Surrogate-model predictions

Q: What does ML-estimated HSE06 give for a pair made of S on the O site and a Ti-site vacancy in anatase (TiO2) (remark: shallow levels aren't counted)?
A: The (2+/0) defect level above the top of the valence band is 2.34 eV.

Q: What does surrogate HSE06 give for N on O's site next to Si on O's site in InGaZnO4 (space group P2/m) (an ordered alloy)?
A: The complex binding energy (energy released on pairing) for Fermi level at the conduction band minimum is -0.09 eV.

Q: What does ML-HSE06 give for a pair made of Mg on the Y site and N on the O site in cubic Y2O3 (space group Ia-3) (remark: shallow levels aren't counted)?
A: The (4+/3+) defect level above the top of the valence band is 0.31 eV.

Task: estimate the ML-estimated HSE06 result for a pair made of Sr on the Al site and an O-site vacancy in α-Al2O3 (space group R-3c).
Answer: complex binding energy (energy released on pairing) for Sr_Al′ + V_O^{•} -> (Sr_Al–V_O)^{×} 2.21 eV

Task: estimate the ML-estimated HSE06 result for Sn on B's site next to interstitial N in h-BN (space group P63/mmc) (remark: shallow levels aren't counted).
Answer: (0/1-) defect level above the top of the valence band 3.3 eV

Q: What does ML-HSE06 give for a gallium divacancy in monoclinic Ga2O3?
A: The complex binding energy (energy released on pairing) for neutral pair from neutral constituents is 1.65 eV.

Q: What does ML-predicted HSE06 give for a pair made of Se on the P site and interstitial Cr in GaP?
A: The complex binding energy (energy released on pairing) for Fermi level at the valence band maximum is -0.57 eV.

Q: What does ML-estimated HSE06 give for C on In's site next to Te on O's site in bixbyite In2O3 (space group Ia-3)?
A: The complex binding energy (energy released on pairing) for C_In^{•} + Te_O^{×} -> (C_In–Te_O)^{•} is 1.81 eV.

Task: estimate the surrogate r²SCAN result for diffusion of C-site Co via C vacancies in diamond-cubic C (space group Fd-3m) (singly positive).
Answer: migration barrier 7.5 eV

Q: What does surrogate HSE06 give for a pair made of B at a substitutional site and interstitial Cl in Si?
A: The complex binding energy (energy released on pairing) for B_Si′ + Cl_i^{•} -> (B_Si–Cl_i)^{×} is 0.77 eV.

Q: What does ML-HSE06 give for a pair made of Br on the O site and Ga on the La site in A-type La2O3 (remark: shallow levels aren't counted)?
A: The (3+/1+) defect level above the top of the valence band is 0.58 eV.

Task: estimate the ML-predicted HSE06 result for a pair made of a Si-site vacancy and interstitial Fe in beta-Si3N4 (remark: shallow levels aren't counted).
Answer: (0/1-) defect level above the top of the valence band 2.13 eV